ML estimates (not simulated directly).

LaSb (100) [Fm-3m] contact on TiS3 (001) [P21/m]
functional: ML-r2SCAN+rVV10 with HSE06 band edges
remark: this method failed a lab check
n-SBH: 0.20 eV

Cr (100) [Im-3m] contact on Sr2NBr (0001) [R-3m]
functional: ML-r2SCAN+rVV10 with HSE06 band edges
remark: this method failed a lab check
n-SBH: 0.96 eV

NbIr3 (111) [Pm-3m] contact on ZnSiO3 (110) [C2/c]
functional: ML-r2SCAN+rVV10 with HSE06 band edges
remark: this method failed a lab check
n-SBH: 2.28 eV

P6/mmm YGa2(10-11) on R-3m CaCN2(01-12)
functional: ML-r2SCAN+rVV10 with HSE06 band edges
remark: this method failed a lab check
n-SBH: 2.13 eV

Ag (100) [Fm-3m] contact on SrZnO2 (001) [Pnma]
functional: ML-r2SCAN+rVV10 with HSE06 band edges
remark: this method failed a lab check
n-SBH: 0.96 eV

Ni3Sn4 (001) [C2/m] contact on BN (110) [F-43m]
functional: ML-r2SCAN+rVV10 with HSE06 band edges
remark: this method failed a lab check
n-SBH: 2.69 eV

Mo2C (010) [Pbcn] contact on HfO2 (100) [P42/nmc]
functional: ML-r2SCAN+rVV10 with HSE06 band edges
remark: this method failed a lab check
n-SBH: 2.12 eV

VRh3 (111) [Pm-3m] contact on La4O4Se3 (110) [Amm2]
functional: ML-r2SCAN+rVV10 with HSE06 band edges
remark: this method failed a lab check
n-SBH: 0.72 eV

PtSb (10-11) [P63/mmc] contact on Na2Te (111) [Fm-3m]
functional: ML-r2SCAN+rVV10 with HSE06 band edges
remark: this method failed a lab check
n-SBH: 1.09 eV

LuMg (110) [Pm-3m] contact on Ga2AsP (001) [P-4m2] [zincblende (100)]
functional: ML-r2SCAN+rVV10 with HSE06 band edges
remark: this method failed a lab check
n-SBH: 0.92 eV

Zr (0001) [P63/mmc] contact on InGa3N4 (010) [Cm] [wurtzite (11-20)]
functional: ML-r2SCAN+rVV10 with HSE06 band edges
remark: this method failed a lab check
n-SBH: 0.18 eV

TaRu (101) [P4/mmm] contact on MgI2 (0001) [P-3m1]
functional: ML-r2SCAN+rVV10 with HSE06 band edges
remark: this method failed a lab check
n-SBH: 0.78 eV

VB2 (10-11) [P6/mmm] contact on GaN (100) [F-43m], fit 2
functional: ML-r2SCAN+rVV10 with HSE06 band edges
remark: this method failed a lab check
n-SBH: 1.03 eV

Zr5Te6 (10-10) [P-3m1] contact on CuInO2 (01-12) [R-3m]
functional: ML-r2SCAN+rVV10 with HSE06 band edges
remark: this method failed a lab check
n-SBH: 0.10 eV

Sc2C (0001) [P-3m1] contact on ScAlN2 (010) [Pmc21] [wurtzite (10-10)]
functional: ML-r2SCAN+rVV10 with HSE06 band edges
remark: this method failed a lab check
n-SBH: 1.55 eV

Fm-3m Co(111) on C2/c YNbO4(010)
functional: ML-r2SCAN+rVV10 with HSE06 band edges
remark: this method failed a lab check
n-SBH: 0.81 eV

P63/mmc Ti2AlN(0001) on P-3m1 Ge2Sb2Te5(0001)
functional: ML-r2SCAN+rVV10 with HSE06 band edges
remark: this method failed a lab check
n-SBH: -0.09 eV

Pm-3m TbHg(110) on I4122 CdAs2(100)
functional: ML-r2SCAN+rVV10 with HSE06 band edges
remark: this method failed a lab check; 4f levels left out
n-SBH: 0.02 eV

P21/m ZrTe3(001) on P-4m2 AlInAs2(100) [zincblende (110)]
functional: ML-r2SCAN+rVV10 with HSE06 band edges
remark: this method failed a lab check
n-SBH: 1.13 eV

LaRh (010) [Cmcm] contact on La2O2Se (0001) [P-3m1]
functional: ML-r2SCAN+rVV10 with HSE06 band edges
remark: this method failed a lab check
n-SBH: 0.86 eV

I4/mmm NbPd3(001) on P42/mnm MnF2(110)
functional: ML-r2SCAN+rVV10 with HSE06 band edges
remark: this method failed a lab check
n-SBH: 2.30 eV

CoPt (101) [P4/mmm] contact on HfSiO4 (110) [I41/amd]
functional: ML-r2SCAN+rVV10 with HSE06 band edges
remark: this method failed a lab check
n-SBH: 2.82 eV

TiRu (111) [Pm-3m] contact on AgLaOS (001) [P4/nmm]
functional: ML-r2SCAN+rVV10 with HSE06 band edges
remark: this method failed a lab check
n-SBH: 0.56 eV

V3S (110) [I-42m] contact on LaAlO3 (110) [Pm-3m]
functional: ML-r2SCAN+rVV10 with HSE06 band edges
remark: this method failed a lab check
n-SBH: 0.60 eV